ML estimates for known or invented materials

Within ML-DFT (r2SCAN), monoclinic Mg2AlNbO6 (P21/c) is found to have a static k value of 27.6.